Values estimated by a neural network (not calculations)

monoclinic AuMgO3 (P21/m, no. 11), at a temperature of 300 K by ML-r2SCAN+U -> isochoric heat capacity per unit volume 2.60 MJ/(m³ K)
K2PdP2O7 (Imma) by ML-r²SCAN -> estimated hydrostatic deformation potential of the lowest direct gap (dE/d ln V) 0.46 eV
orthorhombic Ge5NbRh6 (Cmmm, no. 65) by ML-r²SCAN -> net magnetization 0.000 μB/atom
Tl2GeTe3 (Pnma) by ML-r2SCAN and r2SCAN+rVV10 -> ionic dielectric constant ε_ion 12.8
orthorhombic lutetium(III) telluride (Lu2Te3) (Pnma, no. 62) by ML-r2SCAN shifted to the HSE06 gap -> n_∞ 3.29
Eu6ZnCdTeO14 (P212121) by ML-r²SCAN -> volume magnetization μ_0M 1.188 T
triclinic AsIn6S2Sb3Se4Zn4 (P1, no. 1) by ML-r2SCAN + SOC -> VB spin splitting 7.11 meV
triclinic B2CeIO4 (P-1, no. 2) by ML-HSE06 -> electronic polarizability volume 13.3 Å³ per formula unit